Surrogate-model predictions

[surrogate r2SCAN] diamond-cubic C, carbon-vacancy-assisted migration of carbon-site silver, +1 charge state: migration barrier = 8.44 eV